Compound & Space group & Case & Theory & Ionisation energy [eV] \\
\hline
Si2N3H & Cmc21 & (110) surface & ML-DFT (r2SCAN) & 6.56 \\